Neural-network predictions (not first-principles results)

Q: What does ML-DFT (r2SCAN) give for Mg6AgSn in P-6m2?
A: The 550 nm reflectance is 79.4 %.

Q: What does ML-DFT (r2SCAN) give for Sr2Sn6Ge3 in P-62m?
A: The 550 nm reflectance is 61.9 %.

Task: estimate the ML-DFT (r2SCAN) result for Ti8GaSnRu10 in P4/mmm.
Answer: 550 nm reflectance 58.4 %

Q: What does ML-DFT (r2SCAN) give for Mn2BaNi in F-43m?
A: The 550 nm reflectance is 48.2 %.

Q: What does ML-DFT (r2SCAN) give for Ba4ScAl5 in P4/mmm?
A: The 550 nm reflectance is 54.5 %.

Task: estimate the ML-DFT (r2SCAN) result for La4Ga3 in P-4m2.
Answer: 550 nm reflectance 60.6 %

Task: estimate the ML-DFT (r2SCAN) result for NiSn12Ge4Ir3Pt12 in Pmm2.
Answer: 550 nm reflectance 52.1 %

Task: estimate the ML-DFT (r2SCAN) result for Cu12IrZn3 in P4/mmm.
Answer: 550 nm reflectance 68.1 %

Task: estimate the ML-r2SCAN+rVV10 result for Sc6GeS5 in C2/m.
Answer: 550 nm reflectance 26.7 %

Q: What does ML-DFT (r2SCAN) give for V2IrTi in F-43m?
A: The 550 nm reflectance is 61.1 %.

Q: What does ML-DFT (r2SCAN) give for PaCo2 in Fd-3m?
A: The 550 nm reflectance is 62.0 %.

Task: estimate the ML-DFT (r2SCAN) result for ScNiAl in Pbcm.
Answer: 550 nm reflectance 56.3 %